Learned estimates of DFT results for possibly hypothetical materials

Within ML-r2SCAN+rVV10 with HSE06 band edges, Se on S's site in BiPS4 (Ibca) (in the growth that favours it most) (remark: further charges may be stable) is found to have a formation energy with Fermi level in mid gap of 0.0 eV.